To the reader: each result here is what a machine-learned model estimates the named functional would give, not a calculation or measurement. Some random noise has been added.

The binding energy (positive if they attract) (between neutral defects) obtained with surrogate DFT-HSE06 for As on O's site next to Bi on O's site in ceria (CeO2) (Fm-3m) is 1.0 eV.
Method: surrogate DFT-HSE06; property: binding energy (positive if they attract) (between neutral defects); structure: a complex of a carbon substitutional on silicon and an iron substitutional on nitrogen in sinoite (disilicon dinitride oxide); value: 2.68 eV.
We consider oxygen at an interstitial site at the junction of AuZn and Ge(100) (remark: an idealized interface), for which the surrogate DFT-r2SCAN dopant segregation energy (positive if the dopant prefers the semiconductor interior to every interface site) is about -1.1 eV.
The relaxed work of adhesion obtained with surrogate DFT-r2SCAN for Nb(110) in contact with rock salt-structured TiN(110) across an interface containing oxygen impurities at 4.5e14 cm⁻² (remark: not checked against measurements) is 2.84 J/m2.
Property: relaxed work of separation (cost per unit area of detaching the film, with the impurity on the more favourable face); system: Au(001) on scheelite-structured LiYF4(112) with fluorine at 1.00 monolayer coverage between them (remark: not checked against measurements); surrogate DFT-r2SCAN value: 0.4 J/m2.
For substitutional selenium on the Si site at the boundary between Si(111) and a film of ZrGe (remark: an idealized interface), we find the surrogate DFT-r2SCAN solute segregation energy (energy with the dopant at its preferred interface site less that with it in the semiconductor) to be about -1.96 eV.
